Values estimated by a neural network (not calculations):

[ML-r²SCAN+U] monoclinic Ba3 Cd1 F11 H6 V3 (space group C2/c), 300 K: lattice contribution to thermal conductivity in the isotopically pure limit = 1.6 W/mK
[ML-DFT-r2SCAN] monoclinic Ca1 Ge1 O4 (space group P2/c), 300 K: lattice contribution to thermal conductivity in the isotopically pure limit = 6 W/mK
[ML-DFT-r2SCAN] orthorhombic Ba2 Ni1 O3 (space group Immm), 300 K: lattice contribution to thermal conductivity in the isotopically pure limit = 5 W/mK
[ML-DFT-r2SCAN] monoclinic Ag1 Nd1 O4 Zn2 (space group C2/m), temperature: 300: isotropic average of the lattice thermal conductivity tensor at 300 K without isotopic disorder (phonon Boltzmann equation, r2SCAN meta-GGA) = 7 W/mK